{"formula": "rhombohedral Sc8Ge3SiSe4", "sg": "R-3m", "xc": "ML-r²SCAN", "ε2 at 1.25 eV excluding the intraband (Drude) term": 18}